# Surrogate-model predictions

triclinic RaTiO3 (space group No. 1)
functional: ML-HSE06 with spin-orbit coupling where it matters, over all directions
average electron effective mass: 2.10 m₀